Estimated by a model fitted to DFT

surrogate DFT-HSE06 gives Ti hopping between interstitial positions in cubic carbon (C) (Fd-3m) (diamond-cubic, 2+ charge state) a migration barrier of 2.2 eV.
estimated DFT-HSE06 gives Cl replacing O next to Al replacing In in cubic indium sesquioxide a complex binding energy (energy released on pairing) for Al_{In} (q = 0) + Cl_{O} (q = +1) -> (Al_{In}-Cl_{O}) (q = +1) of 0.38 eV.
estimated DFT-HSE06 predicts that Zr replacing Si next to C replacing N in sinoite (disilicon dinitride oxide) has a complex binding energy (energy released on pairing) for neutral pair from neutral constituents of -0.36 eV.
ML-DFT-HSE06 predicts that Ru migration by the interstitial mechanism in Cu2O (Pn-3m) (cuprite, charge +2) has a migration barrier of 1.15 eV.